Rough figures, taken from calculations and perturbed at random.

The value we adopt for the approximate r2SCAN (+/-) CTL above the VBM of an O_i-Hf_La pair in A-La2O3 is 1.11 eV.
With approximate HSE06, the binding energy Eb (positive if bound) for neutral defects for Zr on Y's site next to a vacancy of Y in cubic Y2O3 (Ia-3) is about 3.3 eV.
Note on N on O's site in rutile GeO2 (P42/mnm): metastable (2+/+) CTL below the CBM with approximate HSE06 is about 3.21 eV.
Property: strongest segregation energy; system: the O impurity in Al at T = 850 K; approximate r2SCAN value: -0.41 eV.
The approximate r2SCAN result for the E(solute at interface) − E(solute in bulk Si0.75Ge0.25) of carbon substituted for germanium or silicon at the interface of Si0.75Ge0.25 grown on Si(110) (0.6×10¹⁴ atoms/cm²) (remark: the alloy is an ordered stand-in) is 0.03 eV.
For a H_i-H_i pair in fluorite CaF2, the approximate r2SCAN (2+/0) CTL above the VBM is about 2.62 eV.
